# Learned estimates of DFT results for possibly hypothetical materials

[ML-r2SCAN+rVV10] Cs₈In₂Ga₂S₅O₅ [Cmc2₁, No. 36]: linear pressure coefficient of Eg = 97 meV/GPa
[ML-r²SCAN] CdIr₂Se₄ [P3̄m1, No. 164]: polaron mass for electrons = 0.348 m_e
[ML-r2SCAN+rVV10] Ca₃SbP [R3c, No. 161]: m* of holes parallel to the (001) plane = 1.14 m_e
[ML-r²SCAN] NaAu(CO₃)₂ [C2/c, No. 15]: theoretical density = 4.58 g/cm^3